Estimates, from a fitted model

Columns: ML-estimated band gap energy [eV]; ML-estimated formation enthalpy [eV/atom]; ML-estimated Young's modulus [GPa]
Ag1 Cu2 P1 Se4 (#121) | 1.43 -0.20 56
Ca2MnN6Os | 0.91 -0.47 126
Cs1 O10 Ta3 Zn2 | 4.00 -2.70 133
BaIn2.8Al1.2Sb4Se | 0.72 -0.53 54
Hf3Ge3W4Se15S2 | 1.01 -0.79 64
Cu8 S6 Sn1 (#31) | 1.22 -0.31 69
Al2 O4 Sn1 (#74) | 3.65 -2.81 139
Mn1 Na1 O4 (#63) | 1.97 -1.35 29.7
Sr0.03Ba0.97HfP2O8 | 6.52 -3.21 98
Cs1 Fe1 O4 V1 | 1.38 -2.20 48.9
Cs0.3Rb0.7PSe4 | 2.27 -0.56 18.2
Cu1.82Ag0.18ZnSnSe4 | 1.00 -0.48 65
Cl3 O13 Tl1 V2 | 2.81 -0.78 30.5
HfSrZnS4 | 2.61 -1.76 71
InSe0.66S0.34 | 1.47 -0.63 42.7
SnZr0.7Ti0.3Se3 | 0.83 -1.02 45.3